Estimated by a model fitted to DFT

compound; space group; case; method; binding energy (positive if they attract) (C_i(+4) + Li_i(+1) → C_i–Li_i(+5)) [eV]
monoclinic HfO2; P2_1/c; C_i-Li_i complex; ML-DFT-HSE06; -0.58